Estimates for ideal, clean interfaces

| Crystal | Theory | Remark | Result |
|---|---|---|---|
| monoclinic TaSb2(20-1) deposited on tetragonal MnPd(001) | estimated r²SCAN+rVV10 | - | work per unit area to separate the interface into two free surfaces 2.59 J/m2 |
| γ-Ni(100) deposited on CaF2-type NiSi2(110) | estimated r²SCAN+rVV10 | - | work per unit area to separate the interface into two free surfaces 4.31 J/m2 |
| tetragonal TiAl(101) deposited on CsCl-type TiRe(111) | estimated r²SCAN+rVV10 | - | work per unit area to separate the interface into two free surfaces 4.51 J/m2 |
| body-centered cubic Ta(110) deposited on bcc Cs(110) | estimated r²SCAN+rVV10 | - | work per unit area to separate the interface into two free surfaces 0.77 J/m2 |
| P63mc CuI(10-10) on P-3m1 MgO2H2(0001) | estimated r²SCAN+rVV10 | - | work per unit area to separate the interface into two free surfaces 0.21 J/m2 |
| D8m W5Si3(100) deposited on hexagonal WC(11-20) | estimated r²SCAN+rVV10 | - | work per unit area to separate the interface into two free surfaces 3.14 J/m2 |
| orthorhombic Li2PdO2(011) deposited on rhombohedral CuAlO2(11-20) | estimated r²SCAN+rVV10 | - | work per unit area to separate the interface into two free surfaces 1.75 J/m2 |
| B3 BeTe(111)B deposited on trigonal CaMg2Bi2(0001) | estimated r²SCAN+rVV10 | - | work per unit area to separate the interface into two free surfaces 0.86 J/m2 |
| I4/mcm SrS2(112) on P-43n Ag3PO4(110) | estimated r²SCAN+rVV10 | - | work per unit area to separate the interface into two free surfaces 1.43 J/m2 |
| hexagonal NiSb(0001) deposited on orthorhombic MoP2(010) | estimated r²SCAN+rVV10 | - | work per unit area to separate the interface into two free surfaces 2.54 J/m2 |
| hexagonal SrPd5(10-10) deposited on cubic SrHg(100) | estimated r²SCAN+rVV10 | - | work per unit area to separate the interface into two free surfaces 2.97 J/m2 |
| monoclinic TiO(001) deposited on orthorhombic Ag3Sn(001) | estimated r²SCAN+rVV10 | - | work per unit area to separate the interface into two free surfaces 1.95 J/m2 |
| Ti-terminated 211 MAX-type Ti2SnC(0001) covered by Pt3Sn(111) | estimated r²SCAN+rVV10 | this method has passed no lab check, and failed one on pairs that react | reversible work per unit area to separate the interface into two free surfaces 4.87 J/m2 |
| cubic LaPb3(110) deposited on monoclinic As2Se3(010) | estimated r²SCAN+rVV10 | this method failed a lab check: work of separation | work per unit area to separate the interface into two free surfaces 0.75 J/m2 |
| tetragonal HfSiS(001) deposited on hexagonal AlN(11-20) | estimated r²SCAN+rVV10 | this method failed a lab check: work of separation | work per unit area to separate the interface into two free surfaces 0.37 J/m2 |
| tetragonal MnAl(001) deposited on cubic VN(100) | estimated r²SCAN+rVV10 | - | work per unit area to separate the interface into two free surfaces 4.62 J/m2 |